Surrogate-model predictions

The nearest-neighbour pair of interstitial N and Lu at a site normally held by Hf in HfO2 [Pca21] was studied in ML-estimated HSE06, where its binding energy when E_F lies at the conduction band's bottom equals -0.02 eV.